ML-r²SCAN and r²SCAN+rVV10 gives GaLi2SnSe3S [P1] a refr. index of 2.42.

ML-HSE06 gives Bi₂CdF₁₂ [#10] a refr. index of 1.540.

ML-r²SCAN+U and HSE06 predicts that ZnAs₄O₈ [#81] has a refr. index of 1.83.

ML-HSE06 predicts that Y3CdGaS7 [P63] has a refr. index of 2.50.

ML-r2SCAN predicts that Na4Ga3Si3O12Cl [P-43n] has a refr. index of 1.526.

ML-r²SCANh, of the electrons alone, at long wavelengths predicts that SrGeO₂ [#198] has a refr. index of 1.96.

ML-HSE06 predicts that AlIrF₆ [#148] has a refr. index of 1.560.

ML-r2SCAN gives Na7V7Si17Au7N14O6 [P-1] a refr. index of 3.05.

ML-r²SCAN+U and HSE06 predicts that Ca2MnSbO6 [C2/m] has a refr. index of 2.05.

ML-r2SCAN gives PAsO₄ [#2] a refr. index of 1.75.

ML-r²SCAN, of the electrons alone, at long wavelengths gives La2CuSbSe4S [Pnma] a refr. index of 3.48.

ML-r²SCAN and r²SCAN+rVV10 gives Hg₃BeS₄ [#215] a refr. index of 2.80.

ML-HSE06 gives MgHgBe₂Se₄ [#121] a refr. index of 2.45.

ML-r²SCAN and r²SCAN+rVV10 predicts that Ca2ZnSbP [Cmc21] has a refr. index of 3.05.

ML-r²SCAN and r²SCAN+rVV10 gives W2GeSe4O2 [P3m1] a refr. index of 3.05.

ML-r²SCAN+U and HSE06 predicts that TbTiVN₄ [#19] has a refr. index of 2.85.

ML-HSE06 gives Y2SiMoO8 [I-4] a refr. index of 1.99.

ML-HSE06 predicts that FeTi₃Sn₂(PO₄)₆ [#1] has a refr. index of 1.85.

ML-r²SCAN+U and HSE06 gives SrCr₂O₄ [#227] a refr. index of 2.00.

ML-HSE06 predicts that Ba2Sc2Al3GaTe11 [P-1] has a refr. index of 2.71.

ML-r2SCAN gives BaSnSi₃O₉ [#188] a refr. index of 1.664.

ML-HSE06 predicts that GdGaS₃ [#54] has a refr. index of 2.47.

ML-r2SCAN predicts that NiAsI [P21/c] has a refr. index of 4.03.

ML-r²SCAN and r²SCAN+rVV10 gives lithium hydrogen sulfate (LiHSO₄) [#14] a refr. index of 1.480.

ML-r²SCAN+U and PBEsol+U gives CsCr(SO4)2 [C2/m] a refr. index of 1.68.

ML-r²SCAN+U and HSE06 gives BaNi(CO₃)F₂ [#176] a refr. index of 1.67.

ML-r²SCAN+U and HSE06 gives Ca2CrMoO7 [Cm] a refr. index of 1.89.

ML-r2SCAN predicts that K₂LiAlF₆ [#14] has a refr. index of 1.409.

ML-HSE06 predicts that Cs8Li3CuB4F12 [P31m] has a refr. index of 1.562.

ML-r2SCAN predicts that CdGaSiN₃ [#9] has a refr. index of 2.30.

ML-r²SCAN+U+rVV10 and HSE06 gives Cs2WCl6 [Fm-3m] a refr. index of 1.73.

ML-r2SCAN predicts that LaGeTaO₆ [#149] has a refr. index of 2.01.